Learned estimates of DFT results for real and hypothetical materials:

Calculations on vacancy-mediated O self-diffusion in Cu<sub>6</sub>O<sub>12</sub>Se [No. 148] (ion charge: -2, path: the easiest) with ML-r²SCAN on a learned potential's paths yield a diffusion energy barrier of 0.9 eV.

With ML-r²SCAN+rVV10, we obtain for the Rh (111)/C-terminated MoC (0001) interface (remark: this method failed a lab check) an ideal work of separation of 6.0 J/m².

With ML-r²SCAN with HSE06 band edges, we obtain for the InGaP<sub>2</sub> (110)/Ti<sub>3</sub>AlC<sub>2</sub> interface (remark: this method failed a lab check) an n-type Schottky barrier height of 0.6 eV.

With ML-r²SCAN+rVV10, we obtain for AuIn<sub>2</sub> (111)/single-layer HfS<sub>2</sub> an unrelaxed work of separation W<sub>sep</sub> of 0.5 J/m².

Calculations on the magnesium molybdenum oxide MgMo<sub>2</sub>O<sub>4</sub> [No. 119] with ML-PBEsol+U yield a static dielectric constant κ of 10.

Calculations on a dilute Sn impurity in bcc Cr with ML-DFT-r2SCAN yield a solution energy relative to the elemental solute of 1.1 eV.

Calculations on the (10-3) surface plane of cerium iron germanide CeFeGe<sub>2</sub> [No. 11] with ML-DFT-r2SCAN yield a vacuum work function of 3.8 eV.

Calculations on the GaP/Al<sub>0.8125</sub>In<sub>0.1875</sub>P heterojunction on GaAs(110) with ML-HSE06 with spin–orbit coupling (remark: this method failed a lab check) yield a hole barrier from GaP into In<sub>0.1875</sub>Al<sub>0.8125</sub>P of 0.5 eV.